# Properties predicted by machine learning for known or invented materials (not simulated directly)

ML-r²SCAN run on tetragonal Ca₄FLiN₈Si₄ (P4nc, tetragonal) finished: constant-volume specific heat (Cv, 298 K) = 0.737 J g⁻¹ K⁻¹